Surrogate-model predictions

cubic ScPtSb(110)/cubic GaSb(110) by ML-r2SCAN+rVV10 → interfacial work of separation 1.87 J/m^2
P4/mbm RbAlF4(100) on P4/mmm K2PdCl4(111) by ML-r2SCAN+rVV10 → interfacial work of separation 0.39 J/m^2
tetragonal NbP(001)/hexagonal Co(10-11) by ML-r2SCAN+rVV10 → interfacial work of separation 4.36 J/m^2
hexagonal Hf(0001)/hexagonal Ta<sub>2</sub>GaC(0001) by ML-r2SCAN+rVV10 → interfacial work of separation 5.3 J/m^2
Pnma Fe3C(010) on P-31m CaSb2O6(11-20) by ML-r2SCAN+rVV10 (remark: this method failed a lab check: work of separation) → interfacial work of separation 3.51 J/m^2
cubic Ta(100)/cubic HfW<sub>2</sub>(110) by ML-r2SCAN+rVV10 → interfacial work of separation 5.37 J/m^2
P63/mmc Hf2S(0001) on P63/mcm Mn5Ge3(10-10) by ML-r2SCAN+rVV10 → interfacial work of separation 3.54 J/m^2
tetragonal CoPt(100)/cubic Sr<sub>3</sub>SnO(100) by ML-r2SCAN+rVV10 → interfacial work of separation 2.71 J/m^2
cubic FeNi<sub>3</sub>(110)/cubic BaNbO<sub>3</sub>(100) by ML-r2SCAN+rVV10 → interfacial work of separation 2.74 J/m^2
hexagonal Ti(10-10)/cubic Au(110) by ML-r2SCAN+rVV10 → interfacial work of separation 4.09 J/m^2
hexagonal Zr(0001)/tetragonal CuAu(110) by ML-r2SCAN+rVV10 → interfacial work of separation 3.84 J/m^2
Rh(001)/C54-structured TiSi<sub>2</sub>(001) interface by ML-r2SCAN+rVV10 (remark: this method has passed no lab check, and failed one on pairs that react) → interfacial work of separation 5.34 J/m^2
monoclinic Ni<sub>3</sub>Sn<sub>4</sub>(001)/tetragonal KGa<sub>3</sub>(112) by ML-r2SCAN+rVV10 (remark: this method failed a lab check: work of separation) → interfacial work of separation 1.47 J/m^2
cubic Nb<sub>3</sub>Sn(111)/tetragonal NbIr(100) by ML-r2SCAN+rVV10 → interfacial work of separation 5.13 J/m^2
R-3m Pt2Te3(0001) on I4/m Nb5Se4(100) by ML-r2SCAN+rVV10 → interfacial work of separation 0.24 J/m^2
tetragonal Pt<sub>2</sub>Si(101)/hexagonal Sc<sub>5</sub>Si<sub>3</sub>(0001) by ML-r2SCAN+rVV10 → interfacial work of separation 3.38 J/m^2
cubic Ni(110)/tetragonal RuIn<sub>3</sub>(101) by ML-r2SCAN+rVV10 (remark: this method failed a lab check: work of separation) → interfacial work of separation 3.1 J/m^2
P21/m Nb2Se3(10-1) on P-3m1 Ni2In3(01-11) by ML-r2SCAN+rVV10 → interfacial work of separation 0.85 J/m^2
tetragonal TiAl(110)/cubic CdSe(100) by ML-r2SCAN+rVV10 (remark: this method failed a lab check: work of separation) → interfacial work of separation 1.74 J/m^2
hexagonal V<sub>2</sub>AlC(0001)/orthorhombic NiSi(001) by ML-r2SCAN+rVV10 → interfacial work of separation 4.42 J/m^2
cubic Pd(111)/tetragonal TaNi<sub>2</sub>(110) by ML-r2SCAN+rVV10 → interfacial work of separation 4.86 J/m^2
orthorhombic LaRh(111)/tetragonal LaSF(001) by ML-r2SCAN+rVV10 (remark: this method failed a lab check: work of separation) → interfacial work of separation 1.16 J/m^2
orthorhombic ScGe(010)/cubic CdSe(100) by ML-r2SCAN+rVV10 (remark: this method failed a lab check: work of separation) → interfacial work of separation 1.07 J/m^2
cubic Co<sub>2</sub>FeAl(110)/cubic Ir(111) by ML-r2SCAN+rVV10 → interfacial work of separation 5.11 J/m^2